These calculated values have been blurred a little, so none is exact

formula, system, theory, "binding energy (isolated defects minus complex) for p-type limit, EF = Ev [eV]"
hexagonal gallium mononitride, indium–beryllium complex (InGa–BeGa), approximate HSE06, 0.27